Machine-learning estimates, not calculations

{"formula": "Ru2B3(10-10) (P63/mmc)/RbO(001) (Immm) interface", "xc": "ML-r²SCAN+rVV10", "remark": "this method failed a lab check: work of separation", "ideal work of separation (W_sep) [J/m²]": 0.51}